{"formula": "strontium cadmium sulfide SrCd2S3", "sg": "P-3m1", "xc": "ML-DFT-r2SCAN", "highest LO phonon frequency at Γ [cm^-1]": 295}
{"formula": "Cs2LiAsO4", "sg": "Cmc2_1", "xc": "ML-DFT-r2SCAN", "highest LO phonon frequency at Γ [cm^-1]": 853}
{"formula": "CuSr2(PO4)2", "sg": "P-1", "xc": "ML-r²SCAN+U", "highest LO phonon frequency at Γ [cm^-1]": 1184}
{"formula": "zinc indium aluminum nitride Zn3InAlN4", "sg": "P-3", "xc": "ML-DFT-r2SCAN", "highest LO phonon frequency at Γ [cm^-1]": 763}
{"formula": "sodium hafnium sulfide Na2HfS3", "sg": "C2/m", "xc": "ML-DFT-r2SCAN", "highest LO phonon frequency at Γ [cm^-1]": 341}
{"formula": "actinium lithium sulfide AcLiS2", "sg": "Pna2_1", "xc": "ML-DFT-r2SCAN", "highest LO phonon frequency at Γ [cm^-1]": 398}
{"formula": "aluminum gold nitride AlAuN2", "sg": "I-42d", "xc": "ML-DFT-r2SCAN", "highest LO phonon frequency at Γ [cm^-1]": 856}
{"formula": "magnesium tin sulfide Mg2SnS3", "sg": "R-3m", "xc": "ML-DFT-r2SCAN", "highest LO phonon frequency at Γ [cm^-1]": 352}